# ML-estimated band gap of Si$_{0.38}$Sn$_{0.57}$In$_{0.04}$Ga$_{0.04}$Te: 1.1 eV
# ML-estimated band gap of Y$_{0.24}$Al$_{0.76}$N (space group #186): 4.7 eV
# ML-estimated band gap of Ba$_2$Ni$_{0.48}$Zn$_{0.52}$TeS$_6$: 2.0 eV
# ML-estimated band gap of KPS$_3$ (space group #14): 2.8 eV
# ML-estimated band gap of Sn0.59Pb0.41Br2: 3.2 eV
# ML-estimated band gap of BiBaBrO$_2$: 3.4 eV
# ML-estimated band gap of HfLa$_2$GeS$_7$ (space group #227): 1.5 eV
# ML-estimated band gap of P$_{1.94}$Bi$_{0.06}$O$_5$: 7.3 eV